Output of a DFT surrogate for real and hypothetical materials

We ran ML-r2SCAN with HSE06's shift on amorphous silicon yttrium boron oxynitride (Si0.67Y0.26B0.07O0.77N0.71) (remark: a learned potential made the glass; this method failed a lab check) and found that its estimated Tauc gap energy E_T is 4.65 eV. We ran ML-r2SCAN with HSE06's shift on amorphous aluminum hafnium tantalum oxynitride (Al0.46Hf0.4Ta0.14O0.736N0.736) (remark: a learned potential made the glass; this method failed a lab check) and found that its estimated Tauc gap energy E_T is 3.50 eV. We ran ML-r2SCAN with HSE06's shift on amorphous lutetium oxynitride (LuO0.6N0.6) (remark: a learned potential made the glass; this method failed a lab check) and found that its estimated Tauc gap energy E_T is 2.99 eV. When amorphous Si0.4Al0.29Ti0.18Mg0.13O1.72 is calculated with ML-r2SCAN with HSE06's shift (remark: a learned potential made the glass; this method failed a lab check), the estimated Tauc gap energy E_T is 4.54 eV. When amorphous W43Ti39Ni18 oxide is calculated with ML-r2SCAN with HSE06's shift (remark: a learned potential made the glass; this method failed a lab check), the estimated Tauc gap energy E_T is 4.02 eV. We ran ML-r2SCAN with HSE06's shift on amorphous Zr0.48La0.26Nb0.17Bi0.09O1.91 (remark: a learned potential made the glass; this method failed a lab check) and found that its estimated Tauc gap energy E_T is 4.30 eV. When amorphous Se0.52Ge0.3Te0.18 is calculated with ML-r2SCAN with HSE06's shift (remark: a learned potential made the glass; this method failed a lab check), the estimated Tauc gap energy E_T is 1.19 eV. We ran ML-r2SCAN with HSE06's shift on amorphous Ba28Ge4S68 (remark: a learned potential made the glass; this method failed a lab check) and found that its estimated Tauc gap energy E_T is 2.81 eV. We ran ML-r2SCAN with HSE06's shift on amorphous Ta59Si32Pb9 oxide (remark: a learned potential made the glass; this method failed a lab check) and found that its estimated Tauc gap energy E_T is 4.79 eV. When amorphous La0.65W0.2Ge0.15O1.88 is calculated with ML-r2SCAN with HSE06's shift (remark: a learned potential made the glass; this method failed a lab check), the estimated Tauc gap energy E_T is 4.53 eV. When amorphous Si0.49Al0.36Ca0.15O1.67 is calculated with ML-r2SCAN with HSE06's shift (remark: a learned potential made the glass; this method failed a lab check), the estimated Tauc gap energy E_T is 6.53 eV. We ran ML-r2SCAN with HSE06's shift on amorphous Al0.44Hf0.21Sr0.18La0.17O1.52 (remark: a learned potential made the glass; this method failed a lab check) and found that its estimated Tauc gap energy E_T is 5.71 eV. We ran ML-r2SCAN with HSE06's shift on amorphous Ta27Mg27Se46 (remark: a learned potential made the glass; this method failed a lab check) and found that its estimated Tauc gap energy E_T is 2.44 eV. When amorphous Ga0.5Se0.39Ge0.11 is calculated with ML-r2SCAN with HSE06's shift (remark: a learned potential made the glass; this method failed a lab check), the estimated Tauc gap energy E_T is 1.08 eV. We ran ML-r2SCAN with HSE06's shift on amorphous In0.53Te0.39Fe0.08 (remark: a learned potential made the glass; this method failed a lab check) and found that its estimated Tauc gap energy E_T is 0.56 eV. When amorphous aluminum hafnium silicon oxynitride (Al0.7Hf0.15Si0.15O0.66N0.66) is calculated with ML-r2SCAN with HSE06's shift (remark: a learned potential made the glass; this method failed a lab check), the estimated Tauc gap energy E_T is 4.21 eV. We ran ML-r2SCAN with HSE06's shift on amorphous Zr0.4Ti0.31La0.29O1.86 (remark: a learned potential made the glass; this method failed a lab check) and found that its estimated Tauc gap energy E_T is 4.53 eV. We ran ML-r2SCAN with HSE06's shift on amorphous Si51Al49 oxynitride with 43% N (remark: a learned potential made the glass; this method failed a lab check) and found that its estimated Tauc gap energy E_T is 5.14 eV. When amorphous La0.51Si0.33Hf0.08Zr0.08O1.75 is calculated with ML-r2SCAN with HSE06's shift (remark: a learned potential made the glass; this method failed a lab check), the estimated Tauc gap energy E_T is 5.76 eV. We ran ML-r2SCAN with HSE06's shift on amorphous Si0.86Ca0.09P0.05Ox (remark: a learned potential made the glass; this method failed a lab check) and found that its estimated Tauc gap energy E_T is 7.29 eV. We ran ML-r2SCAN with HSE06's shift on amorphous Se0.44Si0.31S0.25 (remark: a learned potential made the glass; this method failed a lab check) and found that its estimated Tauc gap energy E_T is 2.70 eV. We ran ML-r2SCAN with HSE06's shift on amorphous Se0.72In0.14Al0.14 (remark: a learned potential made the glass; this method failed a lab check) and found that its estimated Tauc gap energy E_T is 1.48 eV. We ran ML-r2SCAN with HSE06's shift on amorphous Si0.53Al0.23Ti0.13Mg0.11O1.78 (remark: a learned potential made the glass; this method failed a lab check) and found that its estimated Tauc gap energy E_T is 4.57 eV. We ran ML-r2SCAN with HSE06's shift on amorphous aluminum hafnium oxynitride (Al0.71Hf0.29O0.946N0.466) (remark: a learned potential made the glass; this method failed a lab check) and found that its estimated Tauc gap energy E_T is 4.23 eV.